Rough figures, taken from calculations and perturbed at random

With approximate HSE06, we obtain for the Mg_Cu-N_O pair in Cu2O [Pn-3m] (remark: Mg_Cu–N_O(0) has rearranged away from the named sites) a neutral-state association energy of 1.28 eV.

Calculations on Hf_int in the +4 charge state in rhombohedral LiTaO3 with approximate r2SCAN yield a hopping barrier for long-range diffusion (within the (0 0 1) plane) of 4.29 eV.

Calculations on La on Ga moving with a neighbouring V_Ga with charge -3 in GaN (wurtzite) with approximate r2SCAN yield a long-range migration barrier (within the (0 0 1) plane) of 2.92 eV.

Calculations on the C_N substitutional defect with the H interstitial as its nearest neighbour in c-BN with approximate HSE06 yield a transition level above valence band (0/-2) of 5.4 eV.

With approximate r2SCAN, we obtain for vacancy-assisted F on O sites (with V_O) in the +3 charge state in β-Ga2O3 (remark: The guest and the vacancy have formal charges of one sign, so they may repel, and be kept together only by the definition) an energy barrier for diffusion (excluding formation) (along [0 1 0]) of 1.58 eV.

Calculations on a nearest-neighbor pair of Zn at an Al site and C at an Al site in α-Al2O3 with approximate HSE06 yield a E_C − ε(+3/+2) of 8.09 eV.

Calculations on Cl replacing a S atom next to N in place of one S atom in 2H-WS2 [P63/mmc] with approximate HSE06 yield a charge-neutral pair binding energy of 1.62 eV.

With approximate HSE06, we obtain for one C atom in an interstitial position and the S_C substitutional defect on neighbouring sites in 4H-SiC (remark: S_C–C_i(-1) has rearranged away from the named sites) a binding energy for S_C(0) + C_i(-1) → S_C–C_i(-1) of 2.4 eV.

Calculations on mobile interstitial As [-1] in AlN [P63mc] (wurtzite) with approximate HSE06 yield a migration barrier (in all three dimensions) of 1.64 eV.

With approximate HSE06, we obtain for the Al_Zn-V_Zn complex in wurtzite ZnO an energy lowering upon pairing, Al_Zn(+1) + v_Zn(0) → Al_Zn–v_Zn(+1) of 0.27 eV.

Calculations on Mg on In's site next to interstitial H in zinc-blende InP with approximate HSE06 yield a complex binding energy with E_F at the valence band's top of 0.74 eV.

With approximate HSE06, we obtain for a vacancy on the Si sublattice as a nearest neighbour of a single S atom replacing O in α-quartz SiO2 [P3221] a stabilization energy of the pair in S_O(0) + v_Si(0) → S_O–v_Si(0) of 6.49 eV.